Sc4Hf3O12 [P-1] (at 300 K) was studied in ML-r²SCAN, where its volumetric heat capacity at constant volume equals 2.72 MJ/(m³ K).

The point defect v_Si in ScAuSi [F-43m] was studied in ML-HSE (remark: further charges may be stable), where its E_CBM - E(-1/0) equals 0.31 eV.